{"compound": "Sr3CaSi2", "space_group": "No. 72", "system": "Rb_Sr, Δμ at the growth limit of lowest defect ΔHf", "method": "ML-r2SCAN with HSE06 band edges", "remark": "further charges may be stable", "formation energy with the Fermi level at midgap [eV]": 0.90}
{"compound": "RbCu3S2", "space_group": "No. 10", "system": "Se_S, Δμ at the growth limit of lowest defect ΔHf", "method": "ML-r2SCAN with HSE06 band edges", "remark": "further charges may be stable", "formation energy with the Fermi level at midgap [eV]": 0.23}
{"compound": "CuGaSSe", "space_group": "I212121", "system": "Pr-for-Cu substitution, under the most favorable growth conditions for the defect", "method": "ML-r2SCAN with HSE06 band edges", "remark": "further charges may be stable", "formation energy with the Fermi level at midgap [eV]": 2.96}
{"compound": "NbTeSI2", "space_group": "P-1", "system": "interstitial H", "method": "an ML model of the study of a defect (r2SCAN+rVV10, against HSE06's band edges)", "remark": "further charges may be stable", "defect formation energy E_f (EF at midgap, most favorable chemical potentials) [eV]": 1.61}
{"compound": "La3YO6", "space_group": "No. 206", "system": "Zr_La, Δμ at the growth limit of lowest defect ΔHf", "method": "ML-r2SCAN with HSE06 band edges", "remark": "further charges may be stable", "formation energy with the Fermi level at midgap [eV]": -1.19}
{"compound": "RbScW2O8", "space_group": "No. 164", "system": "V_Sc, Δμ at the growth limit of lowest defect ΔHf", "method": "ML-r2SCAN with HSE06 band edges", "remark": "further charges may be stable", "formation energy with the Fermi level at midgap [eV]": 3.82}
{"compound": "BaTe2", "space_group": "I4/mcm", "system": "interstitial S, in the growth that favours it most", "method": "ML-r2SCAN+rVV10 with HSE06 band edges", "remark": "further charges may be stable", "formation energy with the Fermi level at midgap [eV]": 1.22}
{"compound": "Cs7Ca7ZnCr2In7S25", "space_group": "No. 2", "system": "Mg_In, Δμ at the growth limit of lowest defect ΔHf", "method": "ML-r2SCAN+rVV10 with HSE06 band edges", "remark": "further charges may be stable", "formation energy with the Fermi level at midgap [eV]": 0.24}
{"compound": "Ga8As7P", "space_group": "No. 216", "system": "Mg_Ga, Δμ at the growth limit of lowest defect ΔHf", "method": "ML-r2SCAN with HSE06 band edges", "remark": "further charges may be stable", "formation energy with the Fermi level at midgap [eV]": 0.25}
{"compound": "Sr3Ti2O7", "space_group": "No. 36", "system": "Sr_i, Δμ at the growth limit of lowest defect ΔHf", "method": "ML-r2SCAN with HSE06 band edges", "remark": "further charges may be stable", "formation energy with the Fermi level at midgap [eV]": 0.17}
{"compound": "GaS", "space_group": "No. 160", "system": "F_S, Δμ at the growth limit of lowest defect ΔHf", "method": "ML-r2SCAN+rVV10 with HSE06 band edges", "remark": "further charges may be stable", "formation energy with the Fermi level at midgap [eV]": 1.63}
{"compound": "NaAuF4", "space_group": "No. 140", "system": "F_i, Δμ at the growth limit of lowest defect ΔHf", "method": "ML-r2SCAN with HSE06 band edges", "remark": "further charges may be stable", "formation energy with the Fermi level at midgap [eV]": 1.75}
{"compound": "Ag7AsS6", "space_group": "No. 138", "system": "V_As, Δμ at the growth limit of lowest defect ΔHf", "method": "ML-r2SCAN+rVV10 with HSE06 band edges", "remark": "further charges may be stable", "formation energy with the Fermi level at midgap [eV]": 1.44}
{"compound": "Mg2HgZnSe4", "space_group": "No. 121", "system": "V_Se, Δμ at the growth limit of lowest defect ΔHf", "method": "ML-r2SCAN+rVV10 with HSE06 band edges", "remark": "further charges may be stable", "formation energy with the Fermi level at midgap [eV]": 2.14}
{"compound": "Ge2SiAs3", "space_group": "C2/m", "system": "Se on As's site, in the growth that favours it most", "method": "ML-r2SCAN+rVV10 with HSE06 band edges", "remark": "further charges may be stable", "formation energy with the Fermi level at midgap [eV]": 0.88}
{"compound": "Mg2Ge2AsP3", "space_group": "No. 5", "system": "V_Ge, Δμ at the growth limit of lowest defect ΔHf", "method": "ML-r2SCAN with HSE06 band edges", "remark": "further charges may be stable", "formation energy with the Fermi level at midgap [eV]": 2.01}
{"compound": "Bi2O3", "space_group": "No. 41", "system": "Mg_Bi", "method": "an ML model of the study of a defect (r2SCAN+rVV10, against HSE06's band edges, with one trapped carrier's self-interaction removed)", "remark": "further charges may be stable", "defect formation energy E_f (EF at midgap, most favorable chemical potentials) [eV]": 1.22}
{"compound": "Ba2MgBi2", "space_group": "Cmc21", "system": "Y on Ba's site, in the growth that favours it most", "method": "ML-r2SCAN+rVV10 with HSE06 band edges", "remark": "further charges may be stable", "formation energy with the Fermi level at midgap [eV]": 0.45}
{"compound": "HgCdTe2", "space_group": "No. 115", "system": "N_Te, Δμ at the growth limit of lowest defect ΔHf", "method": "ML-r2SCAN+rVV10 with HSE06 band edges", "remark": "further charges may be stable", "formation energy with the Fermi level at midgap [eV]": 3.88}
{"compound": "Li2CaSi", "space_group": "P-43m", "system": "Na on Ca's site, in the growth that favours it most", "method": "ML-r2SCAN with HSE06 band edges", "remark": "further charges may be stable", "formation energy with the Fermi level at midgap [eV]": -0.05}
{"compound": "Tl4WO5", "space_group": "No. 87", "system": "Tl_W, Δμ at the growth limit of lowest defect ΔHf", "method": "ML-r2SCAN with HSE06 band edges", "remark": "further charges may be stable", "formation energy with the Fermi level at midgap [eV]": 1.97}
{"compound": "Cu2BeSiSe4", "space_group": "No. 121", "system": "H_i, Δμ at the growth limit of lowest defect ΔHf", "method": "ML-r2SCAN with HSE06 band edges", "remark": "further charges may be stable", "formation energy with the Fermi level at midgap [eV]": 1.59}
{"compound": "Sr2As2Se6", "space_group": "No. 148", "system": "N_Se, Δμ at the growth limit of lowest defect ΔHf", "method": "ML-r2SCAN+rVV10 with HSE06 band edges", "remark": "further charges may be stable", "formation energy with the Fermi level at midgap [eV]": 3.27}
{"compound": "Dy6WO12", "space_group": "No. 148", "system": "Dy_i, Δμ at the growth limit of lowest defect ΔHf", "method": "ML-r2SCAN with HSE06 band edges", "remark": "further charges may be stable", "formation energy with the Fermi level at midgap [eV]": 1.67}